Note: every value here is a machine-learned estimate of the named method's result; none was calculated or measured. Some random noise has been added.

The ML-predicted DFT-r2SCAN number for the interfacial dopant segregation energy of In on a host lattice site at an interface site in the PtGa₂/SiGe (110) stack (remark: an idealized interface) is -1.1 eV.
The entry for a single Na interstitial at the a-Al₀.₆Si₀.₄O₁.₇/silicon (001) interface (remark: an idealized interface; a learned potential made the glass) records the ML-predicted DFT-r2SCAN segregation energy (final minus initial energy as the dopant leaves the semiconductor interior for the best interface site) as about -3.7 eV.
The predicted work of adhesion (energy per area to part the interface into relaxed surfaces, leaving the impurity where the energy is lower) for the interface between tin (100) and W-terminated tungsten carbide (0001) containing F at 2.3 atoms per nm² (remark: not checked against measurements), using ML-predicted DFT-r2SCAN, is about 2.1 J/m2.
For a single Mo interstitial at the silicon (111) face beneath a layer of niobium-germanium (A15) (remark: an idealized interface), the interfacial dopant segregation energy at the ML-predicted DFT-r2SCAN level of theory is -3.17 eV.
Property: pair binding energy (energy cost of separating the pair) for neutral pair from neutral constituents; system: the F(O)–N(i) center in magnesium oxide (MgO); ML-predicted DFT-HSE06 value: about 3.94 eV.
The predicted binding energy (separated minus paired, all defects neutral) for Y on the Mo sublattice as a nearest neighbour of Se at a site normally held by S in 1L molybdenum disulfide, using ML-predicted DFT-HSE06, is 0.2 eV.
ML-predicted DFT-HSE06 pairing energy (neutral pair from neutral constituents, positive if bound) for a pair made of substitutional Hf and substitutional Y (Hf_Ge–Y_Ge) in Ge: 2.12 eV.
Checked the ML-predicted DFT-HSE06 total binding energy (energy released on assembling the neutral cluster from isolated neutral defects) for a vacant site bordered by two Bi and two Sb in substitutional positions in Si and got 6.6 eV.
The ML-predicted DFT-r2SCAN data give the work of separation for the interface between titanium nitride (001) and molybdenum monoboride (112) containing O at 0.56 monolayer coverage (remark: not checked against measurements) as 1.0 J/m2.
With exchange and correlation described by ML-predicted r2SCAN+rVV10, the relaxed work of separation (cost per unit area of detaching the film, with the impurity on the more favourable face) for titanium nitride (001) in contact with La-terminated lanthanum oxyorthosilicate (010) across an interface containing Ti impurities at 3.2e14 cm⁻² (remark: this method failed a lab check: a work of adhesion's change between two substrates) is about 2.1 J/m2.
For a single Al interstitial held at a vacancy with one Se on neighbouring lattice sites in diamond cubic silicon, the sequential binding energy (energy with which the preformed neutral cluster holds one further neutral interstitial) expected from ML-predicted DFT-HSE06 is about 5.1 eV.
Result for Ta on In's site next to interstitial Sc in CuAu-I ordered InGaAs2 (P-4m2, an ordered alloy), ML-predicted DFT-HSE06 level, pairing energy (neutral defects, > 0 is attractive): 0.2 eV.
Density functional theory with ML-predicted DFT-r2SCAN puts the interface segregation energy (lowest-energy interface site minus semiconductor bulk site) for one F atom in an interstitial position sitting between the dinickel germanide (Co2Si type) film and the germanium (110) surface (remark: an idealized interface) at -0.60 eV.
Density functional theory with ML-predicted DFT-HSE06 puts the binding energy (positive if they attract) (between neutral defects) for beryllium substituting for cerium paired with selenium substituting for oxygen in ceria (CeO2) at 2.6 eV.
This section concerns Ru at an interstitial site at the silicon (001) face beneath a layer of TiGa₃ (remark: an idealized interface), whose segregation energy (energy change on moving the dopant from inside the semiconductor to its most stable interface site) in ML-predicted DFT-r2SCAN is -2.30 eV.
